* BaSeO4 (I41/a), at 300 K: ML-r²SCAN four phonon percent of heat carrying phonons scattering 19.2
* SrAl7 (P4/mmm): ML-r²SCAN elastic constant (C44) 37.4 GPa